Surrogate-model predictions

TiC, F interstitial, rock-salt
functional: ML-estimated r2SCAN
diffusion barrier: 2.89 eV

bulk 2H-MoS2, first-neighbour pair formed by one Ga atom in place of a host Mo atom and a single Fe atom replacing Mo
functional: estimated HSE06
binding energy for all-neutral constituents: 0.05 eV

α-Al2O3, complex of chlorine replacing an oxygen atom and a gallium atom occupying an oxygen site
functional: ML-HSE06
pair binding energy for a Fermi level at the conduction band's bottom: 0.96 eV

tetragonal SrTiO3, complex of a single Ca atom replacing Sr and N occupying one O site at nearest-neighbour separation
functional: ML-estimated HSE06
binding energy with pair and constituents neutral: -0.13 eV

monoclinic HfO2 (space group P21/c), B_Hf-La_Hf pair
functional: ML-estimated HSE06
stabilization energy of the pair in B_Hf(+1) + La_Hf(0) → B_Hf–La_Hf(+1): 1.91 eV

HfZrO4 (space group Pc), interstitial N atom in the +5 charge state, ordered ferroelectric
functional: ML-estimated HSE06
diffusion barrier: 1.32 eV

α-quartz GeO2 (space group P3121), Na_Ge-Y_Ge complex
functional: ML-estimated HSE06
binding energy when E_F lies at the conduction band's bottom: -2.57 eV

diamond cubic Si (space group Fd-3m), Bi_Si-Hf_Si complex
functional: ML-HSE06
E_B (neutral): 0.09 eV

CaF2, Cr on interstitial sites carrying total charge +1, fluorite-type
functional: surrogate r2SCAN
long-range migration barrier: 1.72 eV

germanium, Cu_Ge with a neighbouring V_Ge in the +1 charge state
functional: ML-predicted HSE06
diffusion barrier: 0.87 eV

wurtzite AlN, Mn occupying one Al site directly beside a single Co interstitial
functional: surrogate HSE06
fixed-charge binding energy (q = -1): 0.84 eV

zinc-blende ZnSe, substitutional Te on the Se site with the Sb_Zn substitutional defect as its nearest neighbour
functional: estimated HSE06
pair binding energy at total charge +1: 0.27 eV